Estimated by a model fitted to DFT

With ML-predicted HSE06, we obtain for C on S's site next to Y on W's site in tungstenite (WS2) (space group P63/mmc) an association energy for C_S(0) + Y_W(0) → C_S–Y_W(0) of 0.92 eV. With ML-HSE06, we obtain for one Be atom in an interstitial position paired with one Bi atom in place of a host Ge atom at nearest-neighbour distance in germanium a binding energy associated with Bi_Ge(+1) + Be_i(0) → Bi_Ge–Be_i(+1) of 0.44 eV. With surrogate HSE06, we obtain for a single Mg atom replacing Sc and C at an interstitial site side by side in cubic Sc2O3 (space group Ia-3) an energy lowering upon pairing, Mg_Sc(-1) + C_i(0) → Mg_Sc–C_i(-1) of 0.44 eV. With ML-predicted HSE06, we obtain for a Ba atom occupying a Sn site next to a V_Sn vacancy in alpha-SnO a binding energy (positive if they attract) (Ba_Sn(0) + v_Sn(-2) → Ba_Sn–v_Sn(-2)) of 0.55 eV. Calculations on the Cl_C-P_Si pair in 3C-SiC (space group F-43m) with ML-HSE06 yield a binding energy (positive if they attract) (Cl_C(+2) + P_Si(+1) → Cl_C–P_Si(+3)) of -0.68 eV. With ML-HSE06, we obtain for a complex of a single I atom replacing O and the S-on-O substitution at nearest-neighbour separation in α-quartz SiO2 a charge-conserving binding energy for I_O(+2) + S_O(+1) → I_O–S_O(+3) of -0.11 eV. With ML-predicted HSE06, we obtain for C on B's site next to interstitial Fe in bulk hexagonal BN an equilibrium binding energy at the valence band's top of -1.81 eV. With ML-predicted HSE06, we obtain for phosphorus on the nitrogen site beside an iodine atom occupying a nitrogen site in wurtzite GaN (space group P63mc) a binding energy (positive if they attract) (between neutral defects) of 0.14 eV. Calculations on Mg at a site normally held by Zr in the first coordination shell of I on the O sublattice in ZrSiO4 (space group I41/amd) with surrogate HSE06 yield a binding energy at E_F = the valence band's top of 2.18 eV. Calculations on the Cr_i-Na_i complex in C (space group Fd-3m) with ML-HSE06 yield a binding energy (positive if they attract) (Cr_i(+1) + Na_i(+1) → Cr_i–Na_i(+2)) of -0.31 eV. Calculations on a complex of a vacancy on the Ga site and an extra, interstitial Co atom in zinc-blende GaP with surrogate HSE06 yield an association energy for v_Ga(-1) + Co_i(+1) → v_Ga–Co_i(0) of 1.44 eV. With surrogate HSE06, we obtain for Ge on Zr's site next to interstitial Be in monoclinic ZrO2 an equilibrium binding energy at the host's own trapped hole's level of 0.25 eV. Calculations on an interstitial H atom adjacent to Nb occupying one Al site in wurtzite AlN with surrogate HSE06 yield an energy lowering upon pairing, Nb_Al(0) + H_i(-1) → Nb_Al–H_i(-1) of 0.79 eV. Calculations on a B atom occupying a Hf site paired with a La atom occupying a Zr site in HfZrO4 (space group Pc) (an ordered alloy) with ML-HSE06 yield a binding energy of the 0 complex of 1.69 eV. Calculations on the first-neighbour pair formed by one Cu atom in an interstitial position and interstitial Fe in diamond cubic Si (space group Fd-3m) with surrogate HSE06 yield a pair binding energy (Cu_i(+1) + Fe_i(0) → Cu_i–Fe_i(+1)) of 0.31 eV. Calculations on interstitial Cu next to interstitial vanadium (V, which isn't a vacancy) in monoclinic HfO2 (space group P21/c) with estimated HSE06 yield an Eb for Cu(i)⁺ + vanadium(i)⁺ -> (Cu(i)-vanadium(i))²⁺ (energy cost of separating the pair) of 0.23 eV.